These calculated values have been blurred a little, so none is exact.

The metastable donor level (0/+1) below Ec obtained with approximate DFT-HSE06 for germanium-site hafnium neighboring an oxygen vacancy in alpha-quartz GeO₂ is about 2.6 eV.
Density functional theory with approximate DFT-HSE06 puts the metastable donor level (0/+1) below Ec for oxygen-site nitrogen neighboring a zinc vacancy in InGaZnO₄ (P2/m, alloy in an ordered configuration) (remark: the host may rearrange around N_O–v_Zn(+1); the host may rearrange around N_O–v_Zn(0); N_O–v_Zn can rearrange into a lower defect) at about 0.37 eV.
For reference, the approximate DFT-HSE06 metastable acceptor level (-1/0) below Ec for titanium-site magnesium in rutile TiO₂ (P4₂/mnm) (remark: sensitive to the host's soft mode) is about 2.0 eV.
The table lists the approximate DFT-HSE06 metastable double acceptor level (-2/-1) below Ec for boron-site beryllium neighboring hydrogen in an interstitial position in h-BN (P6₃/mmc) as 2.4 eV.
The approximate DFT-HSE06 value of the metastable transition level (+4/+5) below Ec for oxygen-site carbon neighboring gallium-site zinc in β-Ga₂O₃ (C2/m) (remark: the host may rearrange around C_O–Zn_Ga(+5); C_O–Zn_Ga(+5) may not be converged) is 1.53 eV.
The approximate DFT-HSE06 value of the metastable triple acceptor level (-3/-2) below Ec for titanium-site aluminum neighboring a strontium vacancy in tetragonal SrTiO₃ (I4/mcm) (remark: sensitive to the host's soft mode; the perfect host can distort, which the reference lacks) is 2.9 eV.
For a system consisting of nitrogen in an interstitial position neighboring nitrogen in an interstitial position in 4H-SiC, the approximate DFT-HSE06 metastable double acceptor level (-2/-1) below Ec is 0.87 eV.
